Learned estimates of DFT results for possibly hypothetical materials

Calculations on a (310)-oriented surface of Ca4HfS8Sn (I4/m, no. 87) with ML-r2SCAN yield an E_surf of 0.5 J/m^2.
Calculations on a (112)-oriented surface of Al4CoRh5 (P4/mmm, no. 123) with ML-r2SCAN yield a work function Φ of 4.8 eV.